# Properties predicted by machine learning for real and hypothetical materials (not simulated directly)

ML-r2SCAN+rVV10 run on LaPdSb in P63/mmc, neutral Sb vacancy, Sb-rich finished: formation energy of the unrelaxed defect = 4.26 eV
ML-r²SCAN run on Rh4Ir3In24La8 in P31m finished: longitudinal sound velocity = 3.83 km/s
ML-r2SCAN+rVV10 run on BaSb2F12 in P-1, (1-11) surface plane finished: estimated energy gap at the surface = 5.57 eV
ML-r²SCAN run on Sc2AgZn16 in R3m finished: resistivity–mean free path product (ρλ) = 19.3 ×10⁻¹⁶ Ω m²
ML-r²SCAN run on Mg2Pd3Pt3 in Pmmm finished: color coordinate L* = 83.4
ML-r2SCAN+rVV10 run on NaYBeSe3 in Cmcm finished: electron density-of-states effective mass = 0.88 m_e
ML-r2SCAN+rVV10 with HSE06 band edges run on Cmcm SrSn(001) on I4/mmm Ba2PbO4(001) (remark: this method failed a lab check) finished: p-type Schottky barrier = 2.59 eV
ML-r²SCAN run on Au2Pd10IrAl2Ca in P-1 finished: volume-normalized absorption cross section of a small nanosphere in water (400–700 nm) = 17.2 μm²/μm³
ML-r2SCAN+rVV10 run on C2H3TlS3 in P21/c finished: estimated band gap volume deformation potential = 1.32 eV
ML-r2SCAN+rVV10 run on HfO2(010) [Pbca] deposited on foordite SnNb2O6(100) finished: interface dipole barrier = 0.88 eV
ML-r2SCAN shifted to the HSE06 gap run on Rb3HgBiP4O14 in P21 finished: maximum theoretical PV efficiency for a 0.5-micrometer-thick absorber (direct absorption only) = 0.0 %
ML-r²SCAN run on AlV4Ge in I422 finished: color coordinate L* = 78.4